# Output of a DFT surrogate for known or invented materials

With ML-r2SCAN+rVV10 with HSE06 band edges, we obtain for the Pd (001)/Li2CO3 (001) interface a Schottky barrier height for electrons of 4.31 eV. Calculations on Au(001) on Ca-ended CaSnO3(010) (orthorhombic perovskite structure) with ML-r2SCAN+rVV10 with HSE06 band edges yield a Schottky barrier height for electrons of 1.45 eV. Calculations on Hf(0001) on ZrO2-ended BaZrO3(001) (cubic perovskite structure) with ML-r2SCAN+rVV10 with HSE06 band edges yield a Schottky barrier height for electrons of 0.65 eV. Calculations on the Cd (0001)/Sc2O3 (110) interface with ML-r2SCAN+rVV10 with HSE06 band edges yield a Schottky barrier height for electrons of 2.18 eV. With ML-r2SCAN+rVV10 with HSE06 band edges, we obtain for the Cu (001)/SrO (001) interface a Schottky barrier height for electrons of 2.20 eV. With ML-r2SCAN+rVV10 with HSE06 band edges, we obtain for the Sb (0001)/YF3 (111) interface a Schottky barrier height for electrons of 4.49 eV. Calculations on the Pd (111)/MgF2 (101) interface with ML-r2SCAN+rVV10 with HSE06 band edges yield a Schottky barrier height for electrons of 3.94 eV. With ML-r2SCAN+rVV10 with HSE06 band edges, we obtain for Nb(110) on Al2SiO5(001) (andalusite structure) a Schottky barrier height for electrons of 2.96 eV.